Properties predicted by machine learning (not first-principles results)

ML-r2SCAN with HSE06's shift predicts that a-AlSiSe (atomic ratio Al:Si:Se = 27:31:42) (remark: a learned potential made the glass; this method failed a lab check) has a predicted Tauc bandgap E$_g$ of 2.0 eV. ML-HSE06 hybrid DFT predicts that CsULiP$_2$O$_9$ (#14) has a predicted bandgap of 4.3 eV. ML-r2SCAN meta-GGA gives the (01$\bar{1}$2) surface of lanthanum hafnium selenide La$_3$HfSe$_2$ (#164) a work function φ of 2.8 eV. ML-PBEsol + spin-orbit coupling predicts that intermetallic Pt$_7$Cu (#225) has a ρ(300 K) of 12 μΩ·cm. ML-r2SCAN meta-GGA gives the (010) surface of chromium cobalt nickel oxide Cr$_2$CoNiO$_8$ (#1) a specific surface energy of 0.4 J/m2. ML-r2SCAN+rVV10 predicts that PbCdI4 (C2/m, no. 12) has a predicted bandgap of 2.5 eV. ML-r2SCAN meta-GGA predicts that the (10$\bar{1}$0) surface of barium sodium oxide BaNa$_2$O$_3$ (#164) has a specific surface energy of 0.6 J/m2. ML-r2SCAN+rVV10 with HSE06 band edges predicts that substitutional C on the Sb site (CSb) in aluminium antimonide (AlSb) (#186) (growth conditions giving the lowest defect formation energy) (remark: further charges may be stable) has a defect formation enthalpy with the Fermi energy at midgap of 1.4 eV. ML-HSE06 + spin-orbit coupling predicts that the AlP$_{0.375}$As$_{0.625}$/ZnTe$_{0.625}$Se$_{0.375}$ interface on a (110) GaAs substrate (remark: this method failed a lab check) has a ΔE$_c$ (second layer relative to the first layer) of 0.3 eV. ML-r2SCAN with HSE06 band edges gives an ErS contact to Ga$_2$AsP(001) (remark: this method failed a lab check; 4f levels left out) a Φ$_{Bn}$ of 1.2 eV. ML-r2SCAN+rVV10 with HSE06 band edges gives the interface between La(111) and Li-terminated LiAlO$_2$(101) (γ-LiAlO2 type) a Φ$_{Bn}$ of 1.3 eV. ML-r2SCAN+rVV10 with HSE06 band edges predicts that Ni(111) on SiC(10−10) (4H structure) has a Φ$_{Bn}$ of 1.8 eV. ML-r2SCAN meta-GGA gives amorphous CoY alloy (atomic ratio Co:Y = 92:8) (remark: a learned potential made the glass) a density (d) of 8.3 g cm⁻³. ML-r2SCAN meta-GGA gives a neutral Au vacancy in Ti3Ag2GeAu2 (Pm-3n) (Au-rich) a formation energy of 1.9 eV. ML-r2SCAN+rVV10 with HSE06 band edges gives rutile IrO$_2$(100) on defect chalcopyrite ZnIn$_2$Te$_4$(100), coincidence cell 3 (remark: this method failed a lab check) a Φ$_{Bn}$ of 1.1 eV. ML-DD-r2SCANH with spin-orbit coupling gives Sr$_2$MnO$_2$Po (#160) a predicted bandgap of 2.5 eV.